Machine-learning estimates (not calculations):

AlSi4C4N (Pmn21), (010) surface by ML-DFT (r2SCAN) -> E_surf 2.45 J/m2